Estimates for ideal, clean interfaces

* MgB2(10-10) [P6/mmm] on a Mo2GaC(0001) [P63/mmc] substrate: ML-r²SCAN+rVV10 ideal work of separation 5.26 J/m^2
* W(100) [Pm-3n] on an Ag2SiO3(001) [P212121] substrate: ML-r²SCAN+rVV10 (remark: this method failed a lab check: work of separation) ideal work of separation 3.2 J/m^2
* CoAl(110) [Pm-3m] on a Pd3Te2(010) [Cmcm] substrate: ML-r²SCAN+rVV10 ideal work of separation 2.6 J/m^2
* Immm Ti3B4(001) on I41/a BaAu2O4(101): ML-r²SCAN+rVV10 (remark: this method failed a lab check: work of separation) ideal work of separation 4.34 J/m^2
* Zr5Te6(11-20) [P-3m1] on a Rb2PtCl6(110) [Fm-3m] substrate: ML-r²SCAN+rVV10 (remark: this method failed a lab check: work of separation) ideal work of separation 1.1 J/m^2
* LaMg3(110) [Fm-3m] on a Sr2SnS4(100) [Ama2] substrate: ML-r²SCAN+rVV10 (remark: this method failed a lab check: work of separation) ideal work of separation 1.64 J/m^2
* Nb(110)–LiTaO3(11−20) (lithium niobate type) interface: ML-r²SCAN+rVV10 (remark: this method failed a lab check: a work of adhesion's change between two substrates) ideal work of separation 2.32 J/m^2
* YPt3(100) [Pm-3m] on a CaSnO3(010) [Pnma] substrate: ML-r²SCAN+rVV10 (remark: this method failed a lab check: work of separation) ideal work of separation 3.57 J/m^2
* NiAs(10-10) [P63/mmc] on a HoMg(100) [Pm-3m] substrate: ML-r²SCAN+rVV10 ideal work of separation 3.48 J/m^2
* NbAs(001) [I41md] on a Ga2S3(010) [Cc] substrate: ML-r²SCAN+rVV10 (remark: this method failed a lab check: work of separation) ideal work of separation 1.86 J/m^2
* P4/mmm CuAu(101) on P42/mnm NiF2(101): ML-r²SCAN+rVV10 (remark: this method failed a lab check: work of separation) ideal work of separation 1.03 J/m^2
* NiAl(110) [Pm-3m] on a TaON(100) [P21/c] substrate: ML-r²SCAN+rVV10 (remark: this method failed a lab check: work of separation) ideal work of separation 1.35 J/m^2
* I4/mcm Nb5Ge3(110) on I41/amd Sn(110): ML-r²SCAN+rVV10 ideal work of separation 2.62 J/m^2
* Hf2S(0001) [P63/mmc] on an Au(100) [Fm-3m] substrate: ML-r²SCAN+rVV10 ideal work of separation 4.43 J/m^2
* La(111)–SiC(110) (zinc blende structure) interface: ML-r²SCAN+rVV10 (remark: this method failed its lab check) ideal work of separation 2.95 J/m^2
* Pd4Se(001) [P-421c] on a Fe(110) [Im-3m] substrate: ML-r²SCAN+rVV10 ideal work of separation 3.54 J/m^2
* I4/m Nb4N5(001) on I4/mmm VNi3(001): ML-r²SCAN+rVV10 ideal work of separation 3.36 J/m^2
* Cmcm NbB(010) on Fm-3m YSe(100): ML-r²SCAN+rVV10 ideal work of separation 1.99 J/m^2
* FeSe2(101) [Pnnm] on an AgLaOS(102) [P4/nmm] substrate: ML-r²SCAN+rVV10 ideal work of separation 0.82 J/m^2
* P-421c Pd4S(110) on I-42m Zr3GeO8(101): ML-r²SCAN+rVV10 (remark: this method failed a lab check: work of separation) ideal work of separation 1.6 J/m^2
* CoSi(110) [P213] on a NbAs(101) [I41md] substrate: ML-r²SCAN+rVV10 ideal work of separation 2.99 J/m^2
* NiS(02-21) [R3m] on a PdTe2(0001) [P-3m1] substrate: ML-r²SCAN+rVV10 ideal work of separation 0.87 J/m^2
* Ti2AlC(0001) [P63/mmc] on a ThTe(111) [Pm-3m] substrate: ML-r²SCAN+rVV10 ideal work of separation 2.61 J/m^2
* Pd(111) [Fm-3m] on a Sb2Te(0001) [P-3m1] substrate: ML-r²SCAN+rVV10 ideal work of separation 2.21 J/m^2